Output of a DFT surrogate for possibly hypothetical materials (not simulated directly).

double perovskite Ca$_{3}$WO$_{6}$
functional: ML-DFT (r2SCAN)
predicted electronic band gap: 3.66 eV

YCaPdAg [R3m, rhombohedral]
functional: ML-r²SCAN+rVV10
predicted electronic band gap: 0.00 eV

GaCu$_{3}$Ag$_{15}$Pd$_{5}$Au$_{8}$ [Amm2, orthorhombic]
functional: ML-DFT (r2SCAN)
predicted electronic band gap: 0.00 eV

Al$_{2}$TiO$_{5}$ [Cmcm, orthorhombic]
functional: ML-TASK
predicted electronic band gap: 3.81 eV